ML-r2SCAN gives BaGe₄In₂Ir₄ (space group I4̄2m, #121) an estimated direct-gap volume deformation potential aV of -0.8 eV.

ML-r2SCAN gives FrIrO₆Te (space group Imma, #74) an estimated direct-gap volume deformation potential aV of -0.5 eV.

ML-r2SCAN predicts that CrB2P4O16 (space group Cmc21) has an estimated direct-gap volume deformation potential aV of -1.2 eV.

ML-r²SCAN+U predicts that Mn2CdNiS6O6 (space group P1) has an estimated direct-gap volume deformation potential aV of 0.2 eV.

ML-r2SCAN gives CaMnRhF6 (space group P42nm) an estimated direct-gap volume deformation potential aV of 0.3 eV.

ML-r²SCAN+U predicts that AlGaMnO₄ (space group Cm, #8) has an estimated direct-gap volume deformation potential aV of -2.5 eV.

ML-r²SCAN+rVV10 predicts that H₂O₄S (space group P2₁2₁2₁, #19) has an estimated direct-gap volume deformation potential aV of -1.9 eV.

ML-r2SCAN predicts that La3CuGeS7 (space group P63) has an estimated direct-gap volume deformation potential aV of 0.3 eV.

ML-r2SCAN gives GaLa₂O₆Sc (space group C2/m, #12) an estimated direct-gap volume deformation potential aV of -2.4 eV.

ML-r2SCAN gives BiGaO₃ (space group Pnma, #62) an estimated direct-gap volume deformation potential aV of -2.8 eV.

ML-r2SCAN gives Sn3Ir2Te3 (space group C2/c) an estimated direct-gap volume deformation potential aV of -3.4 eV.

ML-r²SCAN+rVV10 gives AsF₆O₂Sb (space group P1̄, #2) an estimated direct-gap volume deformation potential aV of 0.6 eV.

ML-r2SCAN predicts that Ba₂ClO₃Y (space group P4/nmm, #129) has an estimated direct-gap volume deformation potential aV of 1.5 eV.

ML-r2SCAN gives Mg₂MnN₄Ti (space group P2/m, #10) an estimated direct-gap volume deformation potential aV of -0.1 eV.

ML-r2SCAN predicts that Ag₃S₂Se₂V (space group Cmm2, #35) has an estimated direct-gap volume deformation potential aV of -0.6 eV.

ML-r²SCAN+rVV10 gives CaO₃ (space group P2₁/m, #11) an estimated direct-gap volume deformation potential aV of 0.3 eV.

ML-r²SCAN+U predicts that S3Ti3Ta2O16 (space group P1) has an estimated direct-gap volume deformation potential aV of 0.0 eV.

ML-r²SCAN+U gives La₂MnO₈W (space group Cmmm, #65) an estimated direct-gap volume deformation potential aV of -2.6 eV.

ML-r2SCAN gives Ag2As4O11 (space group R3c) an estimated direct-gap volume deformation potential aV of -2.8 eV.

ML-r2SCAN predicts that AgBr₈Rb₅ (space group R3̄m, #166) has an estimated direct-gap volume deformation potential aV of 0.4 eV.

ML-r²SCAN+rVV10 predicts that HfLaRbS₅Sn (space group P1̄, #2) has an estimated direct-gap volume deformation potential aV of 3.3 eV.

ML-r²SCAN+rVV10 predicts that RbBiSnS3 (space group P21/m) has an estimated direct-gap volume deformation potential aV of -0.9 eV.

ML-r2SCAN gives CaTe₂Zn (space group P4̄m2, #115) an estimated direct-gap volume deformation potential aV of -1.8 eV.

ML-r²SCAN+U gives Cu2ZnV3(PO4)6 (space group P1) an estimated direct-gap volume deformation potential aV of -0.6 eV.